amorphous Ta0.9Dy0.1O2.4 on 4H-SiC
functional: ML-r²SCAN with hybrid band edges
remark: a learned potential made the glass; this method failed a lab check; 4f levels left out
electron barrier: 0.34 eV

AlAs0.9375P0.0625/In0.3125Al0.125Ga0.5625P on GaAs(001)
functional: ML-HSE06 + SOC
remark: this method failed a lab check
electron barrier from the first layer into the second: 0.17 eV

Ta2V3Au [P63/mmc, No. 194]
functional: ML-r2SCAN
estimated band gap: 0.00 eV

LiNbO3 [C2/m, No. 12], (1 1 0) slab
functional: ML-r2SCAN
ionization energy: 7.59 eV